Estimated by a model fitted to DFT

Q: What does ML-estimated HSE give for Ag on Hf's site next to B on Hf's site in HfO2 [Pca21]?
A: The binding energy (positive if they attract) (between neutral defects) is 1.42 eV.